Machine-learning estimates, not calculations

[surrogate r²SCAN+rVV10] hexagonal Pd2Ge(10-10) covered by 1T-PtTe2(0001): W_sep = 1.46 J m⁻²